A fitted model's guesses for possibly hypothetical materials

We ran ML-r2SCAN meta-GGA on Ta14CaMo (Cmmm) and found that its bare plasma frequency ωpl is 4.83 eV.

When LuMo4Al8 (I4/mmm) is calculated with ML-r2SCAN meta-GGA, the bare plasma frequency ωpl is 3.27 eV.

We ran ML-r2SCAN meta-GGA on Y2GeSi2 (P4/mbm) and found that its bare plasma frequency ωpl is 3.81 eV.

When Hf2Ni3Al5 (Cmc21) is calculated with ML-r2SCAN meta-GGA, the bare plasma frequency ωpl is 3.22 eV.

When Rh2Zr4In3C3 (C2/c) is calculated with ML-r2SCAN meta-GGA, the bare plasma frequency ωpl is 2.99 eV.

When Y6Au2Se (P21/c) is calculated with ML-r2SCAN meta-GGA, the bare plasma frequency ωpl is 1.54 eV.

We ran ML-r2SCAN meta-GGA on Sc7Sn3 (C2/m) and found that its bare plasma frequency ωpl is 1.88 eV.

When PrMgRh (Pnma) is calculated with ML-r2SCAN meta-GGA, the bare plasma frequency ωpl is 3.27 eV.

We ran ML-r2SCAN meta-GGA on Zr5C3Sb2 (R-3m) and found that its bare plasma frequency ωpl is 4.71 eV.

We ran ML-r2SCAN meta-GGA on TiZn8 (I4/mmm) and found that its bare plasma frequency ωpl is 4.70 eV.

We ran ML-r2SCAN meta-GGA on Ti4InSiN2 (P-6m2) and found that its bare plasma frequency ωpl is 3.76 eV.

We ran ML-r2SCAN meta-GGA on Ru2MoGa (P4/mmm) and found that its bare plasma frequency ωpl is 5.76 eV.

When Ca5Au6K (Immm) is calculated with ML-r2SCAN meta-GGA, the bare plasma frequency ωpl is 5.10 eV.

We ran ML-r2SCAN meta-GGA on Pd9NdBi2 (P4/mmm) and found that its bare plasma frequency ωpl is 2.86 eV.

When La4Pd12Ga (Im-3m) is calculated with ML-r2SCAN meta-GGA, the bare plasma frequency ωpl is 3.22 eV.

When Mn3C (Cmcm) is calculated with ML-r2SCAN meta-GGA, the bare plasma frequency ωpl is 2.55 eV.

When HfNbAl2 (P4/mmm) is calculated with ML-r2SCAN meta-GGA, the bare plasma frequency ωpl is 5.61 eV.

When Pb4AlTe3 (Cmmm) is calculated with ML-r2SCAN+rVV10, the bare plasma frequency ωpl is 4.44 eV.

When Mg2NiGa (P63/mmc) is calculated with ML-r2SCAN meta-GGA, the bare plasma frequency ωpl is 5.44 eV.

When Sr4ZnFeOs2O12 (Pnma) is calculated with ML-r2SCAN meta-GGA, the bare plasma frequency ωpl is 1.08 eV.

We ran ML-r2SCAN, from the Fermi surface on Sr3Hg6In (R-3m) and found that its average Drude plasma frequency is 3.50 eV.

When YRh3Si4 (P63/m) is calculated with ML-r2SCAN meta-GGA, the bare plasma frequency ωpl is 2.72 eV.

We ran ML-r2SCAN, from the Fermi surface on LiCo3N4 (Pm-3m) and found that its average Drude plasma frequency is 4.24 eV.

When Ba6Cr2Sn3Pt10Rh6 (C2/m) is calculated with ML-r2SCAN+rVV10, the bare plasma frequency ωpl is 1.84 eV.

We ran ML-r2SCAN meta-GGA on W3Zr2N (P4132) and found that its bare plasma frequency ωpl is 2.29 eV.

When Cr2VS4 (Pbam) is calculated with ML-r2SCAN meta-GGA, the bare plasma frequency ωpl is 1.27 eV.

We ran ML-r2SCAN meta-GGA on Pd9AgSb2 (P4/mmm) and found that its bare plasma frequency ωpl is 3.02 eV.

We ran ML-r2SCAN meta-GGA on Ni2VGe (C2) and found that its bare plasma frequency ωpl is 1.71 eV.

When Sr6Ca5Mg (Immm) is calculated with ML-r2SCAN meta-GGA, the bare plasma frequency ωpl is 2.67 eV.

When V4As2Nb (Pbam) is calculated with ML-r2SCAN meta-GGA, the bare plasma frequency ωpl is 2.52 eV.

We ran ML-r2SCAN meta-GGA on ScZr2NbC4 (P2/m) and found that its bare plasma frequency ωpl is 3.36 eV.

When BaCu2Ga2 (I4/mmm) is calculated with ML-r2SCAN meta-GGA, the bare plasma frequency ωpl is 4.99 eV.